Q: What does ML-r²SCAN+U give for CuGeAsO6 [P42nm]?
A: The largest on-site spin moment (sphere-integrated) is 1.17 μ_B.

Task: estimate the ML-r²SCAN+U result for Rb2NiO2 [Cmmm].
Answer: largest on-site spin moment (sphere-integrated) 1.27 μ_B

Q: What does ML-r²SCAN+U give for Li2SiNi5TeO10 [P1]?
A: The largest on-site spin moment (sphere-integrated) is 1.71 μ_B.

Task: estimate the ML-r²SCAN result for BaMnAgTe [P4/nmm].
Answer: largest on-site spin moment (sphere-integrated) 4.28 μ_B

Q: What does ML-r²SCAN give for MnPd5Al [P4/mmm]?
A: The largest on-site spin moment (sphere-integrated) is 4.14 μ_B.

Task: estimate the ML-r²SCAN result for Zr5VRu4 [P4/mmm].
Answer: largest on-site spin moment (sphere-integrated) 2.29 μ_B

Task: estimate the ML-r²SCAN+U result for Fe2HfO4 [Pnma].
Answer: largest on-site spin moment (sphere-integrated) 3.41 μ_B

Q: What does ML-r²SCAN+U+rVV10 give for Li2CsMnBr6 [P-1]?
A: The largest on-site spin moment (sphere-integrated) is 3.99 μ_B.

Task: estimate the ML-r²SCAN result for Nb2VAu2 [I4/mmm].
Answer: largest on-site spin moment (sphere-integrated) 1.28 μ_B

Task: estimate the ML-r²SCAN result for Co2Pt5Ir3 [C2/m].
Answer: largest on-site spin moment (sphere-integrated) 2.24 μ_B

Q: What does ML-r²SCAN+rVV10 give for C26H20Mn2B4O12P2 [P-1]?
A: The largest on-site spin moment (sphere-integrated) is 3.00 μ_B.

Task: estimate the ML-r²SCAN result for MnSc5Al2 [I4/mmm].
Answer: largest on-site spin moment (sphere-integrated) 3.70 μ_B